Estimated by a model fitted to DFT

ML-estimated HSE06 predicts that one Ga atom in place of a host Si atom directly beside the Pd-on-C substitution in 4H-SiC has a binding energy (positive if they attract) (Ga_Si(-1) + Pd_C(+2) → Ga_Si–Pd_C(+1)) of 1.67 eV. surrogate HSE06 predicts that Mg on Hf's site next to Na on Hf's site in HfZrO4 (Pc) (an ordered alloy) has a complex binding energy, Mg_Hf(+1) + Na_Hf(0) → Mg_Hf–Na_Hf(+1) of 1.39 eV. ML-estimated HSE06 gives a vacant aluminum site beside a vacant aluminum site in θ-Al2O3 (C2/m) a binding energy for E_F pinned at mid-gap of -2.27 eV. ML-HSE06 predicts that the Cl_N-O_N complex in wurtzite GaN has a fixed-charge binding energy (q = +1) of 0.27 eV. ML-estimated HSE06 predicts that a complex of an extra, interstitial Co atom and a Mn interstitial in fluorite CaF2 has a binding energy (positive if they attract) (Co_i(0) + Mn_i(-1) → Co_i–Mn_i(-1)) of 0.63 eV. surrogate HSE06 predicts that a C interstitial paired with interstitial H in zincite (ZnO) has a binding energy in the neutral charge state of 0.91 eV. estimated HSE06 predicts that Mn substituting for Hf directly beside Sc occupying one Hf site in monoclinic HfO2 (P21/c) has a pair binding energy (Mn_Hf(+1) + Sc_Hf(-1) → Mn_Hf–Sc_Hf(0)) of 0.38 eV. estimated HSE06 gives interstitial Li next to interstitial Ni in diamond cubic Si a binding energy (positive if they attract) (Fermi level at the conduction band's bottom) of 0.08 eV. surrogate HSE06 predicts that a complex of a Se_S substitution and a Cu atom at an interstitial site in molybdenite (MoS2) (P63/mmc) has a binding energy of the pair in charge state -1 of 0.02 eV. ML-estimated HSE06 predicts that one Cl atom in place of a host S atom as a nearest neighbour of substitutional Ge on the W site in bulk 2H-WS2 has a complex binding energy, Cl_S(+1) + Ge_W(-2) → Cl_S–Ge_W(-1) of 1.51 eV. surrogate HSE06 predicts that La on Al's site next to Zr on Al's site in wurtzite AlN (P63mc) has a pair binding energy at total charge 0 of 0.29 eV. ML-estimated HSE06 gives Cu substituting for Zr with a single Al atom replacing Zr as its nearest neighbour in baddeleyite (ZrO2) an association energy for Al_Zr(-1) + Cu_Zr(0) → Al_Zr–Cu_Zr(-1) of 1.07 eV.